Properties predicted by machine learning for real and hypothetical materials (not simulated directly)

compound & method & interfacial energy [J m⁻²] \\
\hline
ZnS(110)–NiSb2 interface & ML-r²SCAN & 1.00 \\
Hf3Rh5 on GaP(001) & ML-r²SCAN & 0.77 \\
H-terminated diamond(111)–RuZn3 interface & ML-r²SCAN & 0.03 \\
Si(001)–RuSb interface & ML-r²SCAN & 0.03 \\